Within ML-r2SCAN+rVV10, CsCuBeS₂ (#187) is found to have an elastic shear modulus of 18.1 GPa.